ML estimates (not simulated directly):

Sr3CoScO6 (strontium cobalt scandium oxide) (R-3c, #167) by ML-r2SCAN+U -> transverse contraction ratio 0.245